# Output of a DFT surrogate

ML-r2SCAN+rVV10 with HSE06 band edges predicts that the Re (0001)/ML α-In₂Se₃ (tetrahedral In down) junction (remark: this method failed a lab check) has a Schottky barrier Φ_n of 0.14 eV.
ML-r2SCAN+rVV10 predicts that the LaOI bilayer (remark: this method failed a lab check) has a separation work of 0.257 J/m2.
ML-r2SCAN, quasi-harmonic to first order gives monoclinic Ge₅Sb₂P₃S₁₅ (P2₁/c) a r2SCAN-calculated average linear thermal expansivity at T = 300 K of 16.5 ppm/°C.
ML-r2SCAN with HSE06's shift gives glassy B–Te–Se (24 at.% B, 56 at.% Te and 20 at.% Se) (remark: a learned potential made the glass; this method failed a lab check) an estimated Tauc band gap of 0.99 eV.